According to ML-r2SCAN+D3, Si63As37 glass (remark: a learned potential made the glass) has an estimated gap without tail states of 1.69 eV. According to ML-HSE06, Si0.85Y0.15O1.107N0.545 glass (remark: a learned potential made the glass) has an estimated gap with tail states of 4.57 eV. At the ML-HSE06 level, (Sc2O3)0.649(Ta2O5)0.153(SiO2)0.198 glass (remark: a learned potential made the glass) shows an estimated gap with tail states of 5.09 eV. At the ML-r2SCAN level, (TiO2)0.543(SiO2)0.394(Y2O3)0.064 glass (remark: a learned potential made the glass) shows an estimated gap with tail states of 3.09 eV. At the ML-r2SCAN+D3 level, As84Se4S12 glass (remark: a learned potential made the glass) shows an estimated gap without tail states of 1.36 eV. At the ML-r2SCAN level, Si0.5Ti0.4Y0.1O1.058N0.595 glass (remark: a learned potential made the glass) shows an estimated gap with tail states of 2.08 eV. According to ML-HSE06, amorphous Ge25As18Te57 (remark: a learned potential made the glass) has an estimated gap without tail states of 1.31 eV. At the ML-r2SCAN+D3 level, Ge51Te35Se14 glass (remark: a learned potential made the glass) shows an estimated gap without tail states of 1.08 eV. At the ML-r2SCAN level, amorphous Si85La15 oxynitride with 29% N (remark: a learned potential made the glass) shows an estimated gap with tail states of 3.41 eV. At the ML-r2SCAN level, (SiO2)0.75(Al2O3)0.25 glass (remark: a learned potential made the glass) shows an estimated gap with tail states of 4.69 eV. According to ML-r2SCAN+D3, Si11As17Sb10Te14Se48 glass (remark: a learned potential made the glass) has an estimated gap without tail states of 1.61 eV. At the ML-r2SCAN level, amorphous Sc45Si45Ti10 oxynitride with 38% N (remark: a learned potential made the glass) shows an estimated gap with tail states of 2.40 eV.